Approximate values from a learned model (not simulated directly).

According to ML-DFT-r2SCAN, Ga3MnPd12 in P4/mmm has a SOC-corrected cohesive energy of 4.2 eV atom⁻¹.

At the ML-DFT-r2SCAN level, CuNi₅Pd₂ in No. 139 shows a SOC-corrected cohesive energy of 4.3 eV atom⁻¹.

At the ML-DFT-r2SCAN level, Ta₉HfK₄O₁₈ in No. 123 shows a SOC-corrected cohesive energy of 6.7 eV atom⁻¹.

According to ML-DFT-r2SCAN, Co₄Ag₉Ge₁₆Au₃ in No. 10 has a SOC-corrected cohesive energy of 3.5 eV atom⁻¹.